Q: What does ML-r2SCAN with HSE06 band edges give for a Li interstitial (Li_{i}) in MoO3 (Pna21) (remark: further charges may be stable)?
A: The (+/0) thermodynamic transition level above the valence band edge is 3.03 eV.

Q: What does ML-r2SCAN+rVV10 with HSE06 band edges give for a substitutional Bi impurity at the Sr site (BiSr) in SrO (P4/nmm) (remark: further charges may be stable)?
A: The (+/0) thermodynamic transition level above the valence band edge is 3.42 eV.